Machine-learning estimates for possibly hypothetical materials

crystal  symmetry  theory  result
K₃WN₃  Cmcm  ML-DFT-r2SCAN  estimated minimum vertical gap between the valence and conduction bands 1.93 eV
Ca₂Pd₃As₃  Immm  ML-DFT-r2SCAN  fraction of incident sunlight absorbed by an opaque specimen 51.9 %